Properties predicted by machine learning for real and hypothetical materials (not simulated directly)

Calculations on Ge5Te65S30 glass with ML-r²SCAN+D3 (remark: a learned potential made the glass) yield a predicted bandgap without tail states of 1.0 eV.

Calculations on Si0.92Sc0.05Y0.03O1.575N0.256 glass with ML-DFT-r2SCAN (remark: a learned potential made the glass) yield a predicted band gap including tail states of 3.8 eV.

Calculations on Ge50S50 glass with ML-DFT-HSE06 (remark: a learned potential made the glass) yield a predicted bandgap without tail states of 2.1 eV.

With ML-DFT-HSE06, we obtain for amorphous Te40Si7Se53 (remark: a learned potential made the glass) a predicted bandgap without tail states of 1.6 eV.

With ML-DFT-HSE06, we obtain for 67.9MgO·25.8Al2O3·6.3SiO2 glass (remark: a learned potential made the glass) a predicted band gap including tail states of 4.7 eV.

With ML-DFT-HSE06, we obtain for As11Sb12Se77 glass (remark: a learned potential made the glass) a predicted bandgap without tail states of 1.8 eV.

Calculations on Ge23Sb28Te27Se22 glass with ML-DFT-HSE06 (remark: a learned potential made the glass) yield a predicted bandgap without tail states of 1.4 eV.

With ML-DFT-HSE06, we obtain for Te0.9Hf0.1O1.742N0.172 glass (remark: a learned potential made the glass) a predicted band gap including tail states of 3.2 eV.

Calculations on Si16Te56Se14S14 glass with ML-r²SCAN+D3 (remark: a learned potential made the glass) yield a predicted bandgap without tail states of 1.2 eV.

Calculations on 87.6SiO2·12.4La2O3 glass with ML-DFT-HSE06 (remark: a learned potential made the glass) yield a predicted band gap including tail states of 5.8 eV.

Calculations on amorphous Si93La7 oxide with ML-DFT-r2SCAN (remark: a learned potential made the glass) yield a predicted band gap including tail states of 4.9 eV.

Calculations on 79.5MgO·18.7Al2O3·1.8Sc2O3 glass with ML-DFT-HSE06 (remark: a learned potential made the glass) yield a predicted band gap including tail states of 4.6 eV.

Calculations on As52S48 glass with ML-DFT-HSE06 (remark: a learned potential made the glass) yield a predicted bandgap without tail states of 2.4 eV.

Calculations on Se20S80 glass with ML-r²SCAN+D3 (remark: a learned potential made the glass) yield a predicted bandgap without tail states of 2.3 eV.

With ML-r²SCAN+D3, we obtain for amorphous Ge34Sb8Se58 (remark: a learned potential made the glass) a predicted bandgap without tail states of 1.6 eV.

Calculations on amorphous Mg47Si44Ti9 oxynitride with 25% N with ML-DFT-HSE06 (remark: a learned potential made the glass) yield a predicted band gap including tail states of 3.7 eV.

With ML-DFT-HSE06, we obtain for Si0.84Mg0.12Y0.04O0.949N0.607 glass (remark: a learned potential made the glass) a predicted band gap including tail states of 4.4 eV.

Calculations on 40Sc2O3·33.6Al2O3·18.2SiO2·8.2Y2O3 glass with ML-DFT-HSE06 (remark: a learned potential made the glass) yield a predicted band gap including tail states of 5.4 eV.

Calculations on 74.3SiO2·10.3Ta2O5·11.4ZrO2·4Al2O3 glass with ML-DFT-HSE06 (remark: a learned potential made the glass) yield a predicted band gap including tail states of 5.2 eV.

Calculations on Si11As18Te15Se56 glass with ML-r²SCAN+D3 (remark: a learned potential made the glass) yield a predicted bandgap without tail states of 1.6 eV.

With ML-r²SCAN+D3, we obtain for Sb21Te9Se70 glass (remark: a learned potential made the glass) a predicted bandgap without tail states of 1.0 eV.

Calculations on Y0.37Ta0.36Si0.27O0.997N0.665 glass with ML-DFT-r2SCAN (remark: a learned potential made the glass) yield a predicted band gap including tail states of 2.8 eV.

Calculations on Ge9Si13Sb10Te48S20 glass with ML-r²SCAN+D3 (remark: a learned potential made the glass) yield a predicted bandgap without tail states of 1.3 eV.

Calculations on 49.4SiO2·23.5Y2O3·27.2TiO2 glass with ML-DFT-r2SCAN (remark: a learned potential made the glass) yield a predicted band gap including tail states of 3.4 eV.